Rough figures, taken from calculations and perturbed at random

crystal, system, method, 0/-1 thermodynamic level below the CBM [eV]
monoclinic HfO2, indium atom occupying a hafnium site, approximate HSE06, 5.2